Estimates from a network trained on simulations for materials that may not exist

formula, space group, functional, remark, result
Mg2InSn5, "Pbam, no. 55", ML-r²SCAN, -, predicted bandgap 0.00 eV
WSi2(001)/CaHI(001), -, ML-r2SCAN+rVV10 with HSE06 band edges, this method failed a lab check, E_c − E_F at the interface 1.62 eV
a-Ga12Ge35Te32S21, -, ML-r2SCAN+D3, a learned potential made the glass, ΔE_f -0.15 eV per atom
Ti4GeMo4N, "R-3m, no. 166", ML-r²SCAN, -, electron-phonon resistivity at 300 K 59 μΩ·cm
Y2Pu4TaV5Ir2, "Pmmn, no. 59", ML-r²SCAN, -, B_0 88 GPa
single-layer WSSe (Se side down) in contact with Y(0001), -, ML-r2SCAN+rVV10, -, unrelaxed work of separation W_sep 1.45 J/m²
"amorphous HfO2 with a crystalline TaCrN2 overlayer, with 2 interfacial O atoms per nm²", -, ML-r²SCAN, a learned potential made the glass; this method failed a lab check, effective metal work function 4.26 eV
Ni3RhAs8, "P2/m, no. 10", ML-r²SCAN, -, electron-phonon resistivity at 300 K 25.2 μΩ·cm